ML-r2SCAN+rVV10 gives F-43m GaSb(110) on I4/mmm TiAl3(112) a smallest cross-interface atomic separation of 2.6 Å.